Estimated by a model fitted to DFT

Q: What does ML-estimated r²SCAN+rVV10 give for a Pd(111) coating on β-silicon nitride-structured Si3N4(0001) (remark: this method failed its lab check)?
A: The reversible work per unit area to separate the interface into two free surfaces is 2.3 J/m2.

Q: What does ML-estimated r²SCAN+rVV10 give for Fm-3m LaS(100) deposited on P4/mbm Mo3B2(201)?
A: The work per unit area to separate the interface into two free surfaces is 1.9 J/m2.

Task: estimate the ML-estimated r²SCAN+rVV10 result for P6_3/mmc Ru(0001) deposited on Pnma LaInO3(110) (remark: this method failed a lab check: work of separation).
Answer: work per unit area to separate the interface into two free surfaces 1.7 J/m2

Task: estimate the ML-estimated r²SCAN+rVV10 result for P-3m1 Ta2C(0001) on I-42d CdGeAs2(110) (remark: this method failed a lab check: work of separation).
Answer: work per unit area to separate the interface into two free surfaces 3.1 J/m2